Hf2Y5Si [I4/mcm] by ML-r2SCAN => resistivity–mean free path product along the best axis 25.6 ×10⁻¹⁶ Ω m²
Ga3ZnCa2 [P-6m2] by ML-r2SCAN => resistivity–mean free path product along the best axis 13.0 ×10⁻¹⁶ Ω m²
ZnCu2Ba5 [I4/mcm] by ML-r2SCAN => resistivity–mean free path product along the best axis 36.7 ×10⁻¹⁶ Ω m²
La2Y13Mg2Ag3Pd9 [P4/mmm] by ML-r2SCAN => resistivity–mean free path product along the best axis 13.3 ×10⁻¹⁶ Ω m²
Ta4VPt [P4/mmm] by ML-r2SCAN => resistivity–mean free path product along the best axis 8.3 ×10⁻¹⁶ Ω m²
PdZr2As2 [P6_3/mmc] by ML-r2SCAN => resistivity–mean free path product along the best axis 47.4 ×10⁻¹⁶ Ω m²
Pd2Sr3Si4 [Cmcm] by ML-r2SCAN => resistivity–mean free path product along the best axis 14.2 ×10⁻¹⁶ Ω m²
Hf5NbC6 [P-3m1] by ML-r2SCAN => resistivity–mean free path product along the best axis 19.2 ×10⁻¹⁶ Ω m²
Ca4Ge3In [Pmm2] by ML-r2SCAN => resistivity–mean free path product along the best axis 21.3 ×10⁻¹⁶ Ω m²
Sr2Pr2MnP6Ru [Cm] by ML-r2SCAN => resistivity–mean free path product along the best axis 33.0 ×10⁻¹⁶ Ω m²
La3IrGe4 [Pm] by ML-r2SCAN => resistivity–mean free path product along the best axis 19.3 ×10⁻¹⁶ Ω m²
Zr12MnIn4B [P-62m] by ML-r2SCAN => resistivity–mean free path product along the best axis 11.7 ×10⁻¹⁶ Ω m²
Au5U [Immm] by ML-r2SCAN => resistivity–mean free path product along the best axis 15.9 ×10⁻¹⁶ Ω m²
ScAuTe2 [R-3m] by ML-r2SCAN+rVV10 => resistivity–mean free path product along the best axis 219 ×10⁻¹⁶ Ω m²
Ti7Al12GaCo4 [Cmmm] by ML-r2SCAN => resistivity–mean free path product along the best axis 20.0 ×10⁻¹⁶ Ω m²
Ir5Hf4Mg [P4/mmm] by ML-r2SCAN => resistivity–mean free path product along the best axis 7.3 ×10⁻¹⁶ Ω m²
Al2V8Nb [C2/m] by ML-r2SCAN => resistivity–mean free path product along the best axis 20.7 ×10⁻¹⁶ Ω m²
RhNi3Mg4 [P3m1] by ML-r2SCAN => resistivity–mean free path product along the best axis 14.9 ×10⁻¹⁶ Ω m²
Zn4Au3 [Immm] by ML-r2SCAN => resistivity–mean free path product along the best axis 8.8 ×10⁻¹⁶ Ω m²
IrAlCaO6 [P-31c] by ML-r2SCAN => resistivity–mean free path product along the best axis 63.9 ×10⁻¹⁶ Ω m²
Ga4Pd2RuLa [R-3m] by ML-r2SCAN => resistivity–mean free path product along the best axis 12.6 ×10⁻¹⁶ Ω m²
Sn2Zn2Hf [P4/nmm] by ML-r2SCAN => resistivity–mean free path product along the best axis 18.7 ×10⁻¹⁶ Ω m²
GaMgGeSb [P4/mmm] by ML-r2SCAN => resistivity–mean free path product along the best axis 8.4 ×10⁻¹⁶ Ω m²
Pd2CoV [P4/mmm] by ML-r2SCAN => resistivity–mean free path product along the best axis 10.5 ×10⁻¹⁶ Ω m²
Bi3Pd7Se2 [R-3m] by ML-r2SCAN => resistivity–mean free path product along the best axis 16.0 ×10⁻¹⁶ Ω m²
HfScCuSi5Sn2Ir2 [P-1] by ML-r2SCAN => resistivity–mean free path product along the best axis 21.7 ×10⁻¹⁶ Ω m²
Pt4Pd6Sn2Mg2Ca [Fmmm] by ML-r2SCAN => resistivity–mean free path product along the best axis 16.7 ×10⁻¹⁶ Ω m²
Zr4MgSe8 [R-3m] by ML-r2SCAN => resistivity–mean free path product along the best axis 20.4 ×10⁻¹⁶ Ω m²
Cu4NiY [P-6m2] by ML-r2SCAN => resistivity–mean free path product along the best axis 8.3 ×10⁻¹⁶ Ω m²
Ga2ZnZr3Hf3 [P-62m] by ML-r2SCAN => resistivity–mean free path product along the best axis 6.33 ×10⁻¹⁶ Ω m²
BaNb4Si2Ru2Au4 [I4/mmm] by ML-r2SCAN => resistivity–mean free path product along the best axis 15.6 ×10⁻¹⁶ Ω m²
Cr2Si3Ir3 [P-6m2] by ML-r2SCAN => resistivity–mean free path product along the best axis 16.2 ×10⁻¹⁶ Ω m²